A fitted model's guesses:

| Crystal | Symmetry | Theory | Bulk modulus [GPa] |
|---|---|---|---|
| Li4Cu2SbAsSe8 | No. 81 | ML-r2SCAN | 35.6 |